Ba2CuAuP2 (P-6m2), (0001) surface | ML-RPBE | ΔE_OH* (RPBE): -1.44 eV
NbAuGe (Pnma), (210) surface | an ML model of the study of adsorption in HSE06 (starting from r²SCAN's structures) | H adsorption energy (HSE06): -0.40 eV
Pd2PuGe2 (P-3m1), (10-11)-oriented surface | ML-RPBE | DFT-RPBE adsorption energy E_ads of H: 0.02 eV
MAX-phase AlTi2N, (10-10)-oriented surface | ML-RPBE | DFT-RPBE adsorption energy E_ads of O: -2.28 eV
WC (P-6m2), (0001) surface | ML-RPBE | DFT-RPBE adsorption energy E_ads of O: -1.29 eV
CoFe7In4Tm4 (R-3m), (01-18)-oriented surface | an ML model of the study of adsorption in HSE06 (starting from r²SCAN's structures) | H adsorption energy (HSE06): -0.95 eV
Ir2Cd7BeO12 (Cmme), (101)-oriented surface | an ML model of the study of adsorption in HSE06 (starting from r²SCAN's structures) | H adsorption energy (HSE06): -1.47 eV
PtK4O4 (C2/m), (20-1)-oriented surface | ML-DFT-r2SCAN | ΔE_OH* (r2SCAN): 0.08 eV
Sc2OsPb (P4/mmm), (101) surface | ML-BEEF-vdW, on RPBE's structures | COOH adsorption energy (BEEF-vdW): -2.15 eV
AlNiCoSi2 (P3m1), (11-20)-oriented surface | ML-RPBE | DFT-RPBE adsorption energy E_ads of H: -0.22 eV
Mn6Pd20Mg3 (Fm-3m), (111)-oriented surface | ML-DFT-r2SCAN | ΔE_O* (r2SCAN): 0.30 eV
Pt8La3Sr9 (Amm2), (102)-oriented surface | an ML model of the study of adsorption in HSE06 (starting from r²SCAN+rVV10's structures) | S adsorption energy (HSE06): -2.84 eV
RhEuSi3 (I4mm), (110)-oriented surface | an ML model of the study of adsorption in HSE06 (starting from r²SCAN's structures) | H adsorption energy (HSE06): -0.46 eV
LiMgFeIn2VO8 (C2/m), (001) surface | ML-RPBE | DFT-RPBE adsorption energy E_ads of C: 4.08 eV
Pd4Ce3Ge4 (Immm), (121)-oriented surface | ML-RPBE | ΔE_CO* (RPBE): -0.83 eV
PtFe (P4/mmm), (101)-oriented surface | ML-DFT-r2SCAN | ΔE_O* (r2SCAN): -0.20 eV
YMo2Si2C (Pbca), (100) surface | ML-DFT-r2SCAN | ΔE_OH* (r2SCAN): -1.95 eV
Sn3Ni4Zr3 (I-4m2), (100)-oriented surface | ML-RPBE | ΔE_OOH* (RPBE): 2.13 eV
Sr3O2 (P4/nmm), (001)-oriented surface | ML-RPBE | DFT-RPBE adsorption energy E_ads of Cl: -2.95 eV
Zn2Cu9Y (I41/amd), (210)-oriented surface | ML-RPBE | DFT-RPBE adsorption energy E_ads of H: -0.35 eV
Al3Mn2C4 (P63/mmc), (0001)-oriented surface | an ML model of the study of adsorption in HSE06 (starting from r²SCAN's structures) | Cl adsorption energy (HSE06): -1.93 eV
Ta8Fe6Si9Ru3 (R3m), (01-18) surface | ML-DFT-r2SCAN | ΔE_O* (r2SCAN): -2.26 eV
BiIrCa2N (P4/mmm), (001)-oriented surface | an ML model of the study of adsorption in HSE06 (starting from r²SCAN+rVV10's structures) | HSE06 adsorption energy of CO: -1.17 eV
GaZrCo2 (Fm-3m), (110)-oriented surface | ML-RPBE | ΔE_CO* (RPBE): -2.04 eV
Zn2Cu7Ca3 (R-3m), (01-18)-oriented surface | an ML model of the study of adsorption in HSE06+D4 (starting from r²SCAN's structures) | E_ads(H) from HSE06+D4: -0.71 eV
BaAgSi3 (I4mm), (001) surface | an ML model of the study of adsorption in HSE06+D4 (starting from r²SCAN's structures) | E_ads(N) from HSE06+D4: -0.69 eV
AuZr2Ge2 (C2/m), (20-1)-oriented surface | an ML model of the study of adsorption in HSE06 (starting from r²SCAN+rVV10's structures) | H adsorption energy (HSE06): -0.26 eV
GaRh3La2 (R-3m), (0001)-oriented surface | ML-RPBE | ΔE_CO* (RPBE): -2.31 eV
Zn3HgTe4 (I-42m), (102)-oriented surface | an ML model of the study of adsorption in HSE06 (starting from r²SCAN's structures) | HSE06 adsorption energy of OH: 1.23 eV
Au2Mg5 (Ibam), (001)-oriented surface | an ML model of the study of adsorption in HSE06 (starting from r²SCAN+rVV10's structures) | HSE06 adsorption energy of CO: -0.33 eV
KAs2Se4 (P-1), (10-1)-oriented surface | ML-DFT-r2SCAN | ΔE_N* (r2SCAN): 1.86 eV
CaSc2Te4 (I-42d), (100) surface | ML-RPBE | DFT-RPBE adsorption energy E_ads of H: 0.81 eV